formula, functional, remark, result
Pnma P2O5 (100) grown on F-43m ZnTe (110), ML-r2SCAN+rVV10 with HSE06 band edges, -, valence band step from ZnTe to P2O5 -6.1 eV
P42/mnm MoO2 (101)/R-3 MnTiO3 (0001), ML-r2SCAN+rVV10 with HSE06 band edges, this method failed a lab check, n-type SBH 0.9 eV